Output of a DFT surrogate for real and hypothetical materials:

We ran ML-r²SCAN on monoclinic ScMoN3 (scandium molybdenum nitride) (P21/m) and found that its energy separation between the two lowest conduction bands is 0.71 eV. We ran ML-r²SCAN+rVV10 on KNaP3 (Fmmm) and found that its energy separation between the two lowest conduction bands is 0.37 eV. When monoclinic InNaP2O7 (P21/c) is calculated with ML-r²SCAN, the energy separation between the two lowest conduction bands is 0.98 eV. When Rb2LiI3 (Immm) is calculated with ML-r²SCAN+rVV10, the energy separation between the two lowest conduction bands is 0.95 eV. We ran ML-r²SCAN on monoclinic TiCdBi2O6 (titanium cadmium bismuth oxide) (Pm) and found that its energy separation between the two lowest conduction bands is 0.71 eV. We ran ML-r²SCAN on tetragonal BeNa2SiS4 (I-4) and found that its energy separation between the two lowest conduction bands is 0.40 eV. When monoclinic HfPbGe4O12 (C2/m) is calculated with ML-r²SCAN+rVV10, the energy separation between the two lowest conduction bands is 2.57 eV. When LaGa3Se6 (P21/m) is calculated with ML-r²SCAN, the energy separation between the two lowest conduction bands is 0.33 eV.